# Approximate values from a learned model (not first-principles results)

crystal  symmetry  theory  result
K3TeO(SH)S3  Pmn21  ML-r2SCAN+rVV10 and r2SCAN  electron polaron effective mass 2.33 m_e
SrRhCd2  Cmcm  ML-r²SCAN  bare Drude plasma energy 4.02 eV
Tb3Ge3Ir  C2/m  ML-r²SCAN  unscreened plasma energy (minimum over polarisation directions) 1.99 eV
NH4Ba2(BO3)F2  R3  ML-r2SCAN+rVV10 and r2SCAN  magnitude of d_h 3.82 pC/N